Estimated by a model fitted to DFT

{"compound": "HfO2", "space_group": "Pca21", "system": "Nb on Hf's site next to Ti on Hf's site", "method": "ML-HSE06", "remark": "shallow levels aren't counted", "(−1/−2) charge transition level above the VBM [eV]": 4.7}
{"compound": "2H-WSe₂", "space_group": "P6₃/mmc", "system": "Al_{W}–v_{W} center", "method": "ML-estimated HSE06", "remark": "shallow levels aren't counted", "(−2/−3) charge transition level above the VBM [eV]": 0.9}
{"compound": "quartz (SiO₂)", "space_group": "P3₂21", "system": "Na_{Si}–Liᵢ center", "method": "ML-estimated HSE06", "Eb for Na_{Si}⁺¹ + Liᵢ⁺¹ → (Na_{Si}–Liᵢ)⁺² (positive means attraction) [eV]": 0.11}
{"compound": "HfSiO4", "space_group": "I41/amd", "system": "Mg on Si's site next to Mg on Si's site", "method": "surrogate HSE06", "remark": "shallow levels aren't counted", "(−3/−4) charge transition level above the VBM [eV]": 2.85}
{"compound": "CaF₂", "space_group": "Fm3̄m", "system": "Li_{Ca}–v_{Ca} center", "method": "ML-estimated HSE06", "remark": "shallow levels aren't counted", "(0/−1) charge transition level above the VBM [eV]": 1.58}
{"compound": "cubic CeO₂", "system": "Beᵢ–Feᵢ center", "method": "ML-HSE06", "remark": "shallow levels aren't counted", "(+2/0) charge transition level above the VBM [eV]": 3.12}
{"compound": "sapphire (Al₂O₃)", "system": "La_{Al}–S_{O} center", "method": "ML-estimated HSE06", "Eb for neutral defects (positive means attraction) [eV]": 0.35}
{"compound": "2H-MoS2", "space_group": "P63/mmc", "system": "Al on Mo's site next to W on Mo's site", "method": "estimated HSE06", "Eb for Al_{Mo}⁻² + W_{Mo}⁰ → (Al_{Mo}–W_{Mo})⁻² (positive means attraction) [eV]": -0.09}